# Values estimated by a neural network for materials that may not exist (not calculations)

Task: estimate the ML-r²SCAN result for Y2Pt4Zn3Sb (space group P-4m2).
Answer: minimum unscreened plasma energy over polarizations 3.1 eV